Estimated by a model fitted to DFT

HfO2 (Pca21, #29), Cu–Co complex (Cu_i–Co_i) by ML-HSE → E_b for Co_i²⁺ + Cu_i²⁺ -> (Co_i–Cu_i)⁴⁺ (energy released on pairing) -0.53 eV
diamond-cubic Ge (Fd-3m, #227), Cu–As complex (Cu_i–As_Ge) by estimated HSE → E_b for As_Ge⁺ + Cu_i⁺ + 2 e⁻ -> (As_Ge–Cu_i)⁰ (energy released on pairing) 0.1 eV